ML estimates for known or invented materials (not calculations).

Calculations on YHfF7 [P21] with ML-r2SCAN yield a high-frequency dielectric constant of 2.17.
Calculations on AlTa3N6 [C2/m] with ML-r2SCAN yield a high-frequency dielectric constant ε_∞ (r2SCAN) of 9.0.
Calculations on NiAl9 [P4/mmm] with ML-r2SCAN yield a B_0 of 102 GPa.
Calculations on the a-SiO2/a-HfO2 interface with P–Sc oxide interlayer (cation ratio 75:25) with ML-r2SCAN (remark: a learned potential made the glass; this method failed a lab check; the HfO2 is largely crystalline) yield a change in threshold voltage of -0.395 V.